Properties predicted by machine learning (not simulated directly)

At the ML-r²SCAN+rVV10 level, a-In-Sn-O (cation ratio In:Sn = 57:43) (remark: a learned potential made the glass) shows a volumetric mass density of 6.8 g/cm3.
At the ML-r²SCAN+rVV10 level, amorphous zirconium zinc lanthanum oxide (Zn/(Zr+Zn+La) = 0.35, La/(Zr+Zn+La) = 0.13) (remark: a learned potential made the glass) shows a volumetric mass density of 5.7 g/cm3.